Surrogate-model predictions

bixbyite indium oxide, complex formed by a vacancy on the In sublattice and In-site Cd
functional: ML-predicted DFT-HSE06
remark: shallow levels aren't counted
transition level above valence band (+1/0): 1.03 eV